At the ML-r2SCAN shifted to the HSE06 gap level, Ag2BaGeF8 in P2/m, No. 10 shows a refractive index at long wavelengths of 1.546.

According to ML-r2SCAN+rVV10, ScAg3Y2S6 in P312, No. 149 has an electron density of states mass of 2.8 m_e.